compound	space group	functional	remark	result
KTiSn3OsF7	Aea2	ML-r2SCAN+rVV10	without LO-TO splitting	highest phonon wavenumber at q = 0 (without LO–TO splitting) 552 1/cm
a-(SiO2)0.79(SrO)0.21	-	an ML model of a learned potential	-	density (d) 2.72 g/cm³
cubic K2Pt (111) on a tetragonal ScVO4 (100) substrate	-	ML-r2SCAN+rVV10 with HSE06 band edges	-	valence band offset Ev(K2Pt) − Ev(ScVO4) 3.61 eV
Sc11P2At3H3Br12	Imm2	ML-r2SCAN+rVV10	-	modulus of rigidity 15.6 GPa
FePt2N	P4/nmm	ML-DFT-r2SCAN	-	predicted band gap Eg 0.00 eV
MoP/AlGaN2 (0001) stack	-	ML-DFT-r2SCAN	-	γ_int 1.35 J m-2
cadmium selenide	Pm-3n	ML-DFT-r2SCAN	-	static k value 8.5
Na3GaSb2	Ibam	ML-r2SCAN+rVV10	-	ΔHf -0.46 eV/atom